Surrogate-model predictions for materials that may not exist (not first-principles results)

| Formula | Theory | Valence band lineup (film measured from the substrate) [eV] |
|---|---|---|
| SiC(110) (F-43m) with a ScBO3(10-11) overlayer | ML-r2SCAN+rVV10 with HSE06 band edges | -2.78 |